{"formula": "Sc4C3(110) covered by cubic CdS(110), lattice match 2", "xc": "ML-r²SCAN+rVV10", "remark": "this method failed a lab check", "work of separation (WoS) [J/m^2]": 2.14}
{"formula": "Fm-3m Cu(111) on Ccce AuSn4(001)", "xc": "ML-r²SCAN+rVV10", "remark": "this method failed a lab check", "work of separation (WoS) [J/m^2]": 1.96}
{"formula": "Cu2SiS3(010) covered by Al(100)", "xc": "ML-r²SCAN+rVV10", "remark": "this method failed a lab check", "work of separation (WoS) [J/m^2]": 0.99}
{"formula": "NbOAs(100) [P21/c] covered by La4Ti3O12(0001)", "xc": "ML-r²SCAN+rVV10", "remark": "this method failed a lab check", "work of separation (WoS) [J/m^2]": 0.99}
{"formula": "ScAl3N4(010) [wurtzite (11-20)] covered by InSb(110)", "xc": "ML-r²SCAN+rVV10", "remark": "this method failed a lab check", "work of separation (WoS) [J/m^2]": 0.68}
{"formula": "P2/c ZnWO4(010) on I41/amd ScPO4(100)", "xc": "ML-r²SCAN+rVV10", "remark": "this method failed a lab check", "work of separation (WoS) [J/m^2]": 0.81}
{"formula": "BaSnO3(110) covered by RuAl(100)", "xc": "ML-r²SCAN+rVV10", "remark": "this method failed a lab check", "work of separation (WoS) [J/m^2]": 2.53}
{"formula": "Cu2CdSiS4(110) covered by Rh(111)", "xc": "ML-r²SCAN+rVV10", "remark": "this method failed a lab check", "work of separation (WoS) [J/m^2]": 1.62}